Estimates for ideal, clean interfaces

ML-r2SCAN+rVV10 predicts that L10 MnPt(001)/double perovskite Ca3WO6(001) (remark: this method failed a lab check: work of separation) has a W_sep of 1.9 J/m2.
ML-r2SCAN+rVV10 predicts that Pm-3m SrHg(100) on Pmc21 AlInN2(010) [wurtzite (10-10)] (remark: this method failed a lab check: work of separation) has a W_sep of 1.9 J/m2.
ML-r2SCAN+rVV10 gives P-3m1 Sb2Te(0001) on Fm-3m Mg2Ge(111) (remark: this method failed a lab check: work of separation) a W_sep of 0.7 J/m2.
ML-r2SCAN+rVV10 gives tetragonal MoO2(100)/D022 NbGa3(001) a W_sep of 2 J/m2.
ML-r2SCAN+rVV10 gives P63/mmc Be(10-11) on Pm-3m YPt3(110) a W_sep of 4.6 J/m2.
ML-r2SCAN+rVV10 gives Pm-3m MgPd(100) on P4/mbm Ta3B2(100) a W_sep of 4.6 J/m2.
ML-r2SCAN+rVV10 gives NaCl-type ThGe(100)/fcc Al(110) a W_sep of 1.6 J/m2.
ML-r2SCAN+rVV10 gives Fm-3m HgF2(111) on R3m ZrCl2(0001) a W_sep of 0.5 J/m2.
ML-r2SCAN+rVV10 gives cubic Ir(111)/orthorhombic ZnSb(010) (remark: this method failed a lab check: work of separation) a W_sep of 2.6 J/m2.
ML-r2SCAN+rVV10 predicts that rhombohedral CaCN2(11-20)/monoclinic NdCuS2(001) has a W_sep of 0.7 J/m2.
ML-r2SCAN+rVV10 gives tetragonal CoPt(100)/tetragonal ZnGeP2(110) (remark: this method failed a lab check: work of separation) a W_sep of 2.9 J/m2.
ML-r2SCAN+rVV10 predicts that P63/mmc Co(0001) on P63/mmc PtSn(10-11) has a W_sep of 3.2 J/m2.
ML-r2SCAN+rVV10 gives Pm-3m MgAg(100) on I4/mmm Bi2O2Se(112) (remark: this method failed a lab check: work of separation) a W_sep of 1.6 J/m2.
ML-r2SCAN+rVV10 gives TiSi2(111) [Fddd]/monoclinic MoO2(100) a W_sep of 1.4 J/m2.
ML-r2SCAN+rVV10 predicts that Fd-3m ScNi2(100) on Pnnm CaBr2(010) (remark: this method failed a lab check: work of separation) has a W_sep of 0.7 J/m2.
ML-r2SCAN+rVV10 gives hexagonal BeO(11-20)/cubic Li2AgSb(110) a W_sep of 0.6 J/m2.